Surrogate-model predictions

Task: estimate the surrogate HSE06 result for a Mg dopant on a Hf site paired with a Lu dopant on a Hf site (MgHf–LuHf) in m-HfO2 (remark: shallow levels aren't counted).
Answer: (−1/−3) charge transition level below the CBM 4.01 eV

Q: What does surrogate HSE06 give for a Na interstitial defect paired with a P dopant on a Ga site (Na_i–P_Ga) in beta-Ga2O3 (C2/m, no. 12) (remark: shallow levels aren't counted)?
A: The (+3/+1) charge transition level below the CBM is 0.96 eV.

Q: What does surrogate r²SCAN give for Na migration by the vacancy mechanism in Al2O3 (R-3c) (corundum, on Al's site, paired with a vacancy of Al, charge -5)?
A: The migration barrier is 2.5 eV.

Q: What does ML-predicted HSE06 give for a H interstitial defect paired with a Nb dopant on a Ge site (H_i–Nb_Ge) in hexagonal GeO2?
A: The E_bind (positive = bound) for Nb_Ge⁺¹ + H_i⁻¹ → (Nb_Ge–H_i)⁰ is 2.06 eV.

Q: What does surrogate HSE06 give for a K interstitial defect paired with a Ta dopant on a Zr site (K_i–Ta_Zr) in m-ZrO2?
A: The E_bind (positive = bound) for neutral defects is 0.33 eV.

Q: What does ML-HSE06 give for In on C's site next to O on Si's site in 4H-SiC (P63mc) (remark: shallow levels aren't counted)?
A: The (0/−1) charge transition level above the VBM is 1.99 eV.

Task: estimate the estimated HSE06 result for a Co interstitial defect paired with a Be interstitial defect (Co_i–Be_i) in 2H-WS2 (P63/mmc, no. 194).
Answer: E_bind (positive = bound) for Be_i⁰ + Co_i⁺¹ → (Be_i–Co_i)⁺¹ 0.39 eV

Task: estimate the ML-predicted HSE06 result for migration of the Na_Y–V_Y pair in Y2O3 (Ia-3, no. 206) (bixbyite, -5 charge state).
Answer: migration barrier 2.3 eV

Q: What does ML-predicted HSE06 give for Hf on Ga's site next to interstitial Cr in wurtzite GaN (P63mc)?
A: The E_bind (positive = bound) for neutral defects is 0.43 eV.

Q: What does surrogate HSE06 give for a Nb dopant on an Al site paired with a Li dopant on an Al site (NbAl–LiAl) in wurtzite AlN (P63mc, no. 186)?
A: The E_bind (positive = bound) for Li_Al⁻² + Nb_Al⁰ → (Li_Al–Nb_Al)⁻² is 0.29 eV.

Task: estimate the ML-estimated HSE06 result for a F interstitial defect paired with a Sc dopant on a Si site (F_i–Sc_Si) in alpha-quartz SiO2.
Answer: E_bind (positive = bound) for Sc_Si⁻¹ + F_i⁻¹ → (Sc_Si–F_i)⁻² -0.43 eV

Task: estimate the ML-r²SCAN result for migration of the As_O–V_O pair in ZrSiO4 (I41/amd, no. 141) (zircon-type, -1 charge state).
Answer: migration barrier 3.92 eV

Task: estimate the estimated HSE06 result for a Na interstitial defect paired with substitutional O (Na_i–O_Si) in diamond cubic Si (Fd-3m, no. 227).
Answer: E_bind (positive = bound) for O_Si⁻¹ + Na_i⁺¹ → (O_Si–Na_i)⁰ 1.33 eV

Q: What does surrogate HSE06 give for a W dopant on a La site paired with a Mo dopant on a La site (WLa–MoLa) in hexagonal La2O3 (P-3m1, no. 164)?
A: The E_bind (positive = bound) for Mo_La⁻¹ + W_La⁻¹ → (Mo_La–W_La)⁻² is 1.12 eV.

Q: What does ML-HSE06 give for a Ti dopant on a Ga site paired with an Al dopant on a Zn site (TiGa–AlZn) in InGaZnO4 (P2/m, no. 10) (an ordered alloy)?
A: The E_bind (positive = bound) for neutral defects is -0.28 eV.

Q: What does ML-estimated HSE06 give for a Zr dopant on a Ga site paired with an I dopant on an As site (ZrGa–IAs) in ZB GaAs?
A: The E_bind (positive = bound) for Fermi level at the conduction band minimum is 0.4 eV.